Compound; Space group; Method; Effective mass of the electron polaron [m_0]
Ba₂Al₂Te₅; Pbca, no. 61; ML-r²SCAN; 1.20